Predictions of a model fitted to DFT.

ML-r²SCAN+rVV10 run on Nb₃Pt(100) (Pm3̄n) on strontium hydride (100) (Pnma) finished: shortest interatomic distance across the interface = 1.9 Å
ML-r²SCAN+rVV10 run on BaZrN₂(001) (P4/nmm) on silicon(111) (Fd3̄m) finished: shortest interatomic distance across the interface = 2.7 Å
ML-r²SCAN+rVV10 run on dicobalt silicide (001) (Pnma) on copper indium sulfide (110) (I4̄2d) finished: shortest interatomic distance across the interface = 2.1 Å
ML-r²SCAN+rVV10 run on molybdenum dioxide (010) (P2₁/c) on TmTl(110) (Pm3̄m), lattice match 2 finished: shortest interatomic distance across the interface = 2.1 Å
ML-r²SCAN+rVV10 run on LaMg₃(110) (Fm3̄m) on iron diphosphide (010) (Pnnm) finished: shortest interatomic distance across the interface = 2.5 Å
ML-r²SCAN+rVV10 run on molybdenum monocarbide (101̄0) (P6̄m2) on Ba₃In₂O₆(001) (I4/mmm) finished: shortest interatomic distance across the interface = 1.7 Å
ML-r²SCAN+rVV10 run on aluminum arsenide (110) (F4̄3m) on gold(100) (Fm3̄m), lattice match 3 finished: shortest interatomic distance across the interface = 2.4 Å
ML-r²SCAN+rVV10 run on aluminum(100) (Fm3̄m) on Pt₂Te₃(0001) (R3̄m) finished: shortest interatomic distance across the interface = 2.8 Å
ML-r²SCAN+rVV10 run on RuGe(100) (P2₁3) on nickel(100) (Fm3̄m) finished: shortest interatomic distance across the interface = 2.3 Å
ML-r²SCAN+rVV10 run on palladium ditelluride (0001) (P3̄m1) on copper zinc germanium sulfide (110) (I4̄2m) finished: shortest interatomic distance across the interface = 2.5 Å
ML-r²SCAN+rVV10 run on LaRh(001) (Cmcm) on HfGeTe₄(010) (Cmc2₁) finished: shortest interatomic distance across the interface = 2.5 Å
ML-r²SCAN+rVV10 run on xenon(110) (Fm3̄m) on germanium(100) (Fd3̄m) finished: shortest interatomic distance across the interface = 3.7 Å
ML-r²SCAN+rVV10 run on BST50(110) (I4mm) [perovskite (100)] on indium fluoride (011̄2) (R3̄c) finished: shortest interatomic distance across the interface = 2.0 Å
ML-r²SCAN+rVV10 run on NdPt₂(100) (Fd3̄m) on ZnO₂H₂(001) (P2₁2₁2₁) finished: shortest interatomic distance across the interface = 2.3 Å
ML-r²SCAN+rVV10 run on platinum(100) (Fm3̄m) on zirconium carbide (100) (Fm3̄m) finished: shortest interatomic distance across the interface = 2.1 Å
ML-r²SCAN+rVV10 run on AlWO₄(201̄) (C2/m) on HgAl₂O₄(110) (Fd3̄m) finished: shortest interatomic distance across the interface = 1.8 Å